Estimates from a network trained on simulations (not calculations)

With ML-DFT-r2SCAN, we obtain for SnO$_{2}$-GeO$_{2}$-In$_{2}$O$_{3}$-Al$_{2}$O$_{3}$ glass (molar ratio 71.8:17.7:8.3:2.2) (remark: a learned potential made the glass) an ε(0) of 14.
With ML-DFT-HSE06, we obtain for triclinic C$_{12}$H$_{25}$NO$_{13}$ (P1) an electronic dielectric constant of 2.3.
With ML-r2SCAN+rVV10, we obtain for the Ir(110)–monolayer HfSe$_{2}$ interface an unrelaxed W$_{sep}$ of 1.6 J/m2.
With ML-DFT-r2SCAN, we obtain for the (103) surface of PtFeCo (Imma) a WF of 4.7 eV.
Calculations on monoclinic Ti$_{5}$Mn (C2/m) with ML-DFT-r2SCAN yield an intraband plasma frequency of 3.1 eV.
With ML-r2SCAN with hybrid band edges, we obtain for an amorphous Si$_{0.6}$Pr$_{0.4}$O$_{1.8}$ gate dielectric on 4H-SiC (remark: a learned potential made the glass; this method failed a lab check; 4f levels left out) an electron injection barrier of 1.9 eV.
Calculations on Cu(111) (Fm$\bar{3}$m)/ThRh$_{3}$(111) (Pm$\bar{3}$m) with ML-r2SCAN+rVV10 (remark: this method failed a lab check) yield an interface separation energy of 3.4 J/m2.
Calculations on non-crystalline Y₀.₅₃Si₀.₄₇OxNy (N/(N+O) = 0.24) with ML-DFT-r2SCAN (remark: a learned potential made the glass) yield a formation energy of -2.9 eV/atom.